* rhombohedral Pd₂Bi₆Al₂La₃Se₂ in R3̄m, #166: ML-vdW-DF-cx predicted band gap 0.00 eV
* hexagonal InSn₂Ac in P6₃/mmc, #194: ML-DFT-r2SCAN energy of formation -0.52 eV/atom
* orthorhombic CaSeO₄ in Cmcm, #63, (110) facet, from the bulk band edges: ML-DFT-r2SCAN ionization energy 8.66 eV
* amorphous Ba₀.₈Ge₀.₂O₁.₂ in contact with SiGe: ML-r2SCAN with hybrid band edges (remark: a learned potential made the glass; this method failed a lab check) electron barrier 1.42 eV
* hexagonal CuAcBaSe₃ in P6̄2c, #190: ML-r2SCAN and r2SCAN+rVV10 static permittivity 13.3
* cubic Ga₃₂AsP₃₁ in P4̄3m, #215: ML-r2SCAN+rVV10 energy of formation -0.53 eV/atom
* Zr(0001) on TiO2(110) (brookite structure): ML-r2SCAN+rVV10 with HSE06 band edges electron barrier 0.26 eV
* LiIrCdH6 in F-43m: ML-DFT-r2SCAN bulk modulus 59 GPa
* orthorhombic LaBO₃, (100) facet, from the bulk band edges: ML-DFT-HSE06 ionization energy 7.11 eV
* orthorhombic Mg₂₆O₂₅ in Pmmm, #47: ML-r2SCAN+U mean linear thermal expansion at 300 K 11.1 ppm/K
* monoclinic CoGdKTe₃ in C2/c, #15: ML-DFT-HSE06 predicted band gap 1.52 eV
* rhombohedral GaYO₃ in R3̄c, #167, (101̄4) facet: ML-DFT-r2SCAN surface energy 1.26 J/m2
* W in Im-3m, dilute Al solute: ML-DFT-r2SCAN heat of solution from its element 0.02 eV
* AlSb/In₀.₁₈₇₅Al₀.₈₁₂₅As₀.₁₂₅Sb₀.₈₇₅ heterojunction, pseudomorphic on GaAs(001): ML-HSE06 with spin–orbit coupling (remark: this method failed a lab check) hole barrier from the first layer into the second -0.04 eV
* Y2Sc4Ni2Ge12IrPt9 in P-4m2: ML-DFT-r2SCAN shear modulus 44.1 GPa
* α-W(111) on top of TiSi(001), lattice match 3: ML-r2SCAN+rVV10 (remark: this method failed a lab check) work of separation 4.43 J/m²
* triclinic MnPO₄F in P1̄, #2: ML-r2SCAN+U and HSE06 static permittivity 11.4
* orthorhombic PdBaS₂ in Cmcm, #63, barium vacancy defect, in the growth environment that most promotes this defect: ML-r2SCAN+rVV10 with HSE06 band edges (remark: further charges may be stable) formation energy with Fermi level in mid gap 1.79 eV
* amorphous Bi64Co36 oxide: ML-r2SCAN+rVV10 (remark: a learned potential made the glass) formation energy -1.36 eV/atom
* La2ScAg3Sn4 in P-4m2: ML-DFT-r2SCAN bulk modulus 71 GPa
* monoclinic AuScLaRb₃O₅ in P2₁, #4: ML-DFT-r2SCAN energy of formation -2.34 eV/atom
* orthorhombic MnGe₂Nb₂O₉ in Cmc2₁, #36, niobium vacancy defect: ML-DFT-HSE06 (remark: further charges may be stable) transition level above valence band (0/-1) 0.97 eV
* hexagonal Mo₂Cs₃Br₉ in P6₃/mmc, #194: ML-r2SCAN+rVV10 (remark: without LO-TO splitting) top optical phonon 241 cm-1
* wurtzite-derived MnGeN₂, Mn and Ge on each other's sites, charge: 0: ML-DFT-r2SCAN energy to exchange two nearby atoms 2.24 eV
* tetragonal Ga₂NbTi in P4/mmm, #123: ML-DFT-HSE06 predicted band gap 0.00 eV
* amorphous Sr55As43Ta2 oxide: ML-DFT-HSE06 (remark: a learned potential made the glass) predicted gap with tail states 4.71 eV
* ML PdS₂ in contact with Mo(110): ML-r2SCAN+rVV10 with HSE06 band edges (remark: this method failed a lab check) electron barrier 1.07 eV
* HfNbGe2Sb2 in P4mm: ML-DFT-r2SCAN energy of formation -0.46 eV/atom
* LaBSe3 in Cc: ML-DFT-HSE06 electronic permittivity 6.46
* trigonal CdLiCsP₂O₇ in P3, #143: ML-DFT-r2SCAN electronic permittivity 2.61
* As4O4BrCl3 in P21/m, (20-1) surface: ML-r2SCAN+rVV10 ionization energy 6.98 eV
* In0.4375Ga0.5625As0.0625P0.9375/In0.1875Al0.8125P on GaAs(110): ML-HSE06 with spin–orbit coupling (remark: this method failed a lab check) electron barrier from the first layer into the second -0.16 eV